Machine-learning estimates, not calculations

BN (110) (F-43m)/Na2PtO2 (001) (Immm)
functional: ML-estimated r²SCAN+rVV10
work of separation per unit area: 0.7 J/m^2

Pnma SrZnO2(001) on Fm-3m ThO2(111)
functional: ML-estimated r²SCAN+rVV10
work of separation per unit area: 1.5 J/m^2

Sm (0001) (P63/mmc)/InSe (0001) (P63/mmc)
functional: ML-estimated r²SCAN+rVV10
remark: this method failed a lab check: work of separation
work of separation per unit area: 2.1 J/m^2

CoB (001) (Pnma)/CaSO4 (001) (Cmcm)
functional: ML-estimated r²SCAN+rVV10
remark: this method failed a lab check: work of separation
work of separation per unit area: 0.6 J/m^2